Within ML-r2SCAN+U, Si₃Ni₃N₂O₈ (Cm) is found to have a bulk over shear modulus of 2.01.
Within ML-r2SCAN meta-GGA, Sc₃Zn₂O (P4₁32) is found to have a bulk over shear modulus of 1.53.
Within ML-r2SCAN meta-GGA, SrAu2Ag4 (P42/mnm) is found to have a bulk over shear modulus of 3.52.
Within ML-r2SCAN meta-GGA, BaLaMg8Co (C2/m) is found to have a bulk over shear modulus of 1.77.
Y₂Rh₂Si (C2/c) was studied in ML-r2SCAN meta-GGA, where its bulk over shear modulus equals 3.53.
In₂Cu₃Ag (P3̄m1) was studied in ML-r2SCAN meta-GGA, where its bulk over shear modulus equals 3.76.
Within ML-r2SCAN+rVV10, CaI2 (Pnma) is found to have a bulk over shear modulus of 1.85.
Within ML-r2SCAN meta-GGA, NiPtGa6 (C2/m) is found to have a bulk over shear modulus of 2.82.
TaSe₅Ti₂ (P6̄m2) was studied in ML-r2SCAN meta-GGA, where its bulk over shear modulus equals 1.54.
Within ML-r2SCAN meta-GGA, AgNi₇ (Fm3̄m) is found to have a bulk over shear modulus of 2.36.
Within ML-r2SCAN meta-GGA, ErAuPd2 (Cmcm) is found to have a bulk over shear modulus of 2.83.
Zr₁₂Si₇Ni₃Ge₃ (P1̄) was studied in ML-r2SCAN meta-GGA, where its bulk over shear modulus equals 1.69.
Pt₂InGa (P2₁/m) was studied in ML-r2SCAN meta-GGA, where its bulk over shear modulus equals 3.20.
Within ML-r2SCAN meta-GGA, La₃Pt₂ (Cmmm) is found to have a bulk over shear modulus of 4.13.
Y3Zr2ScTi6Fe36 (R-3m) was studied in ML-r2SCAN meta-GGA, where its bulk over shear modulus equals 1.75.
BaCaMgAsP (Cmc21) was studied in ML-r2SCAN+rVV10, where its bulk over shear modulus equals 1.53.
CuSr₂InSe₄ (Cm) was studied in ML-r2SCAN+rVV10, where its bulk over shear modulus equals 2.20.
Ga₈Bi₃Sb₅ (P1) was studied in ML-r2SCAN+rVV10, where its bulk over shear modulus equals 1.66.
Within ML-r2SCAN+U, CaCu₃Ti₃RuO₁₂ (R3̄) is found to have a bulk over shear modulus of 2.07.
GaVF₄ (C2/c) was studied in ML-r2SCAN+U, where its bulk over shear modulus equals 1.51.
Hf₃InO (Cmcm) was studied in ML-r2SCAN meta-GGA, where its bulk over shear modulus equals 2.15.
Within ML-r2SCAN+U+rVV10, MgCu₂F₁₂ (P1̄) is found to have a bulk over shear modulus of 1.53.
Within ML-r2SCAN meta-GGA, Ni₂CuGe₄ (R3̄m) is found to have a bulk over shear modulus of 2.56.
Within ML-r2SCAN+rVV10, SiSb (Fm3̄m) is found to have a bulk over shear modulus of 1.87.